# Neural-network predictions for materials that may not exist (not simulated directly)

We ran ML-r²SCAN+rVV10 on Sc₃Zn₃Se (Fd3̄m) and found that its bulk elastic modulus is 89 GPa.
We ran ML-DFT (r2SCAN) on Ta₂₉SbN₅₀ (Amm2) and found that its bulk elastic modulus is 244 GPa.